compound  space group  case  functional  surface formation energy [J m-2]
V6Zn5Fe5Cu5Si6Ni5  P4mm  (110) surface  ML-r2SCAN meta-GGA  1.89
Na4PbBi3  Pmma  (001) surface  ML-r2SCAN+rVV10  0.41
Hf5Ge3O  P63/mcm  (11-22) surface  ML-r2SCAN meta-GGA  1.69
La4Ni2Pd3  P2/m  (10-1) surface  ML-r2SCAN meta-GGA  0.89
(20-1) Y8Sc18VN27 surface  C2/m  -  ML-r2SCAN meta-GGA  1.28
(01-1) C10H18FN7STe surface  P-1  -  ML-r2SCAN+rVV10  0.13
(101) Pt9Sn2Ge surface  P4/mmm  -  ML-r2SCAN meta-GGA  1.50
Zr2TiC3  I4/mmm  (001) surface  ML-r2SCAN meta-GGA  1.61